ML-r2SCAN predicts that IrGe₄ [I4/m, No. 87] has a G of 55 GPa.

ML-r2SCAN gives Zr3Cu2As4 [R-3m] an estimated Eg of 0.00 eV.

ML-HSE06 predicts that Cu₃MgF₈ [P1, No. 1] has an electronic contribution to the dielectric constant of 2.27.

ML-r2SCAN predicts that Y₃Hf₄Zn₁₁Ir [Pmmm, No. 47] has a free-carrier plasma frequency of 2.90 eV.